Formula; Space group; System; Functional; Remark; Ionization potential [eV]
orthorhombic ordered YSeI0.5Cl0.5; Imm2; (110) face; ML-r2SCAN+rVV10; -; 6.44
monoclinic AsP6; P2; (100) face; ML-DFT (r2SCAN); -; 5.50
trigonal ordered Mg0.125Cd0.875O; P3m1; (11-20) face; ML-DFT (r2SCAN); -; 5.89
monoclinic Zn(ClO3)2; P21; (10-1) face; ML-r2SCAN+U; -; 7.98
Hf2O3S; Pcca; (010) surface; ML-DFT (r2SCAN); -; 7.22
trigonal TlCu5O3; P-3m1; (0001) face; ML-r2SCAN+U+rVV10; -; 4.75
Ba2HfSe4; I4/mmm; (114) surface; ML-r2SCAN+rVV10; -; 5.00
trigonal InNbBr6; P312; (0001) face; ML-r2SCAN+rVV10; -; 6.12
triclinic Li2Nb2WO8; P1; (103) face; ML-DFT (r2SCAN); -; 4.60
hexagonal CaBeSi2C3; P63/mmc; (10-10) face; ML-DFT (r2SCAN); -; 3.46
rhombohedral Cs3Au3Bi2; R-3m; (10-17) face; ML-r2SCAN+rVV10; -; 2.84
tetragonal PaPO2N2; I41md; (100) face; ML-DFT (r2SCAN); -; 6.02
monoclinic Sm2Hf2C3SeN8; P21/c; (010) face; ML-r2SCAN+rVV10; 4f levels left out; 5.62
tetragonal C9H20Br5N; I-4; (100) face; ML-DFT (r2SCAN); -; 5.95
tetragonal LiSiBO4; I-4; (110) face; ML-DFT (r2SCAN); -; 7.67
orthorhombic BeAgCdTe2; Pnma; (101) face; ML-r2SCAN+rVV10; -; 4.87
monoclinic K2Er2B2SO10; P21/c; (010) face; ML-DFT (r2SCAN); 4f levels left out; 5.19
hexagonal BiAlO3; P63/mmc; (30-31) face; ML-r2SCAN+rVV10; -; 5.76
trigonal ZnReCl6; P3112; (11-21) face; ML-r2SCAN+rVV10; -; 6.77
rhombohedral La2PbSnTe4; R-3m; (01-18) face; ML-DFT (r2SCAN); -; 4.46
triclinic TiLa4O2N4; P-1; (110) face; ML-DFT (r2SCAN); -; 3.08
monoclinic BaMgF4; P21/c; (010) face; ML-DFT (r2SCAN); -; 8.41
monoclinic SrZr2O5; C2/m; (001) face; ML-DFT (r2SCAN); -; 4.93
monoclinic BaVO2(PO4); P21/c; (10-2) face; ML-DFT (r2SCAN); -; 6.94
monoclinic La2Al2Bi3AsO13; Pc; (110) face; ML-DFT (r2SCAN); -; 5.74
orthorhombic Lu2O3; Pbcn; (100) face; ML-DFT (r2SCAN); -; 4.69
C2H6N2O2; P21/c; (11-1) surface; ML-r2SCAN+rVV10; -; 6.16
monoclinic VSbO4; P2/c; (11-1) face; ML-DFT (r2SCAN); -; 5.85
Cd2SSe; P-4m2; (112) surface; ML-DFT (r2SCAN); -; 6.09
monoclinic InNb3O8; P21/m; (101) face; ML-DFT (r2SCAN); -; 6.07
monoclinic NaLaS2; C2/c; (110) face; ML-DFT (r2SCAN); -; 5.06
trigonal Y2Cd2Tc2O11; P-31m; (2-1-12) face; ML-r2SCAN+rVV10; -; 5.16